Estimates, from a fitted model

# ML-estimated hardness [GPa]; ML-estimated Young modulus [GPa]
Pt2.299Ir0.012Fe0.7Ni0.962Cu0.027 (space group P4/mmm, tetragonal) 2.87 227
GePSe 2.32 43.8
SN12 1.02 10.4
Ta0.3Fe0.7 17.2 277
TiO0.4N0.6 15.3 365
TiDy6Te2 2.45 80
CsCuO3Zr 5.0 69
MgCuMn4 5.3 136
BaNaAs 2.48 50
Sr2CoO6Li6 4.64 122
V3.3Si0.7 10.1 219
Co3Fe2Y3Si7 8.9 218
Co0.99Cr1.01FeGe 6.7 170
TmMn2Ge2 4.21 135
Nb2.09Co0.91 8.7 185
Cr0.71Pd0.29Te2 2.07 50